Output of a DFT surrogate for known or invented materials (not calculations).

| crystal | theory | remark | work of separation (WoS) [J/m²] |
|---|---|---|---|
| Rh(111) on Re-ended ReB2(0001) (rhenium diboride structure) | ML-r2SCAN+rVV10 | this method failed a lab check | 5.67 |